Surrogate-model predictions

According to surrogate r2SCAN+rVV10, Im-3m Na(100) on P2/c ZnWO4(010) (remark: this method failed a lab check: work of separation) has an ideal work of separation of 0.7 J/m2.

At the surrogate r2SCAN+rVV10 level, Cmcm ScGe(010) on Aem2 Bi2TeO5(100) (remark: this method failed a lab check: work of separation) shows an ideal work of separation of 1.4 J/m2.

According to surrogate r2SCAN+rVV10, Co2Si (100) [Pnma] on K2PtCl4 (001) [P4/mmm] (remark: this method failed a lab check: work of separation) has an ideal work of separation of 1 J/m2.

At the surrogate r2SCAN+rVV10 level, Ti2C (111) [Fd-3m] on RbCaF3 (100) [Pm-3m] (remark: this method failed a lab check: work of separation) shows an ideal work of separation of 0.9 J/m2.

According to surrogate r2SCAN+rVV10, TaNi3 (001) [Pmmn] on YPd3 (111) [Pm-3m] has an ideal work of separation of 3.7 J/m2.

At the surrogate r2SCAN+rVV10 level, Pb3O4 (100) [Pbam] on K2PtCl6 (110) [Fm-3m] shows an ideal work of separation of 0.3 J/m2.

According to surrogate r2SCAN+rVV10, Hf3Al3C5 (0001) [P63/mmc] on BaTiO3 (100) [P4mm] (remark: this method failed a lab check: work of separation) has an ideal work of separation of 2.7 J/m2.

According to surrogate r2SCAN+rVV10, ZrTe5 (010) [Cmcm] on La2O2Se (0001) [P-3m1] (remark: this method failed a lab check: work of separation) has an ideal work of separation of 0.3 J/m2.